Machine-learning estimates, not calculations

1. monoclinic HfO2 [P21/c], nearest-neighbour pair of Lu on the Hf sublattice and the As_O substitutional defect: estimated HSE06 (remark: shallow levels aren't counted) thermodynamic charge transition level (+6/+4) from the valence band 1.1 eV